Machine-learning estimates, not calculations

KCl(110) with a Sr2NI(10-14) overlayer by ML-estimated r²SCAN+rVV10 → work of separation 0.36 J/m²